compound; method; remark; E_c − E_F at the interface [eV]
VCoSi on CdTe(110); ML-r2SCAN with HSE06 band edges; this method failed a lab check; 0.02
NbGa3 on InP(001); ML-r2SCAN with HSE06 band edges; this method failed a lab check; 0.31